Sm2HgO4 in #12
functional: ML-HSE
remark: 4f levels left out
estimated band gap: 3.8 eV

Te3Bi in #194
functional: ML-r²SCAN+rVV10
shear modulus: 9 GPa

Li12H7NS3 in #2
functional: ML-r²SCAN+rVV10
hole mass: 2.9 m_e

W3Hf/a-HfSiO4 interface
functional: ML-r²SCAN
remark: a learned potential made the glass; this method failed a lab check
effective work function: 4.0 eV

C5H6BiCl4N in #9
functional: ML-r²SCAN and r²SCAN+rVV10
static dielectric constant: 7

Cs3PaSe4 in #65
functional: ML-r²SCAN+rVV10
electron effective mass: 7 electron masses

Ti2AlN on GaN(10-10)
functional: ML-r²SCAN
interface energy: -1.5 J/m²

Rb2ReH9 in #189
functional: ML-r²SCAN
electron effective mass: 3 electron masses

C10H14N2NiO6 in #4
functional: ML-r²SCAN+rVV10
bulk modulus: 22 GPa

Mn3Al11C3O27 in P-1
functional: ML-r²SCAN+U
remark: without LO-TO splitting
highest zone-center phonon: 1380 cm⁻¹

ScAgS2 in #109
functional: ML-r²SCAN
hole mass: 0.5 m_e

I-4 ZnAl2Te4(100) on F-43m ZnS(110)
functional: ML-r²SCAN+rVV10 with HSE06 band edges
valence offset (film less substrate): 0.5 eV

CsMgSiTe3 in P21/c, (100) surface, from the bulk band edges
functional: ML-r²SCAN+rVV10
ionization energy: 4.0 eV

In0.0625Al0.6875Ga0.25N/In0.0625Ga0.9375N heterojunction (substrate: GaN(0001))
functional: ML-HSE06 + SOC
remark: this method failed a lab check
electron barrier from the first layer into the second: -0.8 eV

Ca2SnO4 in Pbam, (111) surface, from the bulk band edges
functional: ML-HSE
ionization energy: 6.2 eV

P-4m2 Ga2AsP(001) [zincblende (100)] on I-42d CaGeN2(001)
functional: ML-r²SCAN+rVV10
remark: this method failed a lab check
work of separation: 2.2 J/m²

Ba2GaSbO6 in C2/m, neutral O vacancy, O-rich
functional: ML-r²SCAN+U
formation energy: 3.8 eV

C-terminated W2C (110) covered by Mg (0001)
functional: ML-r²SCAN+rVV10
remark: this method failed a lab check
work of separation: 2.3 J/m²

Ba3Mn2GeS3O6 in #4, at a temperature of 300 K
functional: ML-r²SCAN
isotopically pure lattice thermal conductivity: 1.3 W/(m K)

amorphous Si31.1Ca8.8O38.5N21.6
functional: ML-r²SCAN+rVV10
remark: a learned potential made the glass
Young's modulus: 111 GPa

BeB2O4 in #7, temperature: 300
functional: ML-r²SCAN
mean lattice thermal conductivity with one isotope of each element at 300 K by the Boltzmann equation in r2SCAN: 130 W/(m K)

ZnSe/Cd0.25Mg0.75S0.75Se0.25 heterojunction (substrate: ZnSe(001))
functional: ML-HSE06 + SOC
remark: this method failed a lab check
electron barrier from the first layer into the second: 0.1 eV

BaSrCeTe4 in #160
functional: ML-r²SCAN+rVV10
formation energy: -1.7 eV per atom

monolayer PdS2/Sc (0001) interface
functional: ML-r²SCAN+rVV10
unrelaxed work of separation: 6.8 J/m²

amorphous Ta48Si45Ce7 oxynitride with 35% N
functional: an ML model of a learned potential
density: 5.5 g/cm³

ZnPt6Ag in #123
functional: ML-r²SCAN
plasma frequency: 6.1 eV

CsTl2MoCl8 in #10
functional: ML-HSE
estimated band gap: 0.3 eV

CsLi2Sb in #164, temperature: 300
functional: ML-r²SCAN+rVV10
mean lattice thermal conductivity with one isotope of each element at 300 K by the Boltzmann equation in r2SCAN: 2.1 W/(m K)

Nd2Ru3IrSi4 (0 1 0) surface in #21
functional: ML-r²SCAN
work function: 2.3 eV

Sr2Pd3Au6 in #189
functional: ML-r²SCAN
plasma frequency: 4.0 eV

TaRu2Zn in #123
functional: ML-r²SCAN
shear modulus: 107 GPa

RhSb3 in Pnma
functional: ML-r²SCAN
bulk modulus: 95 GPa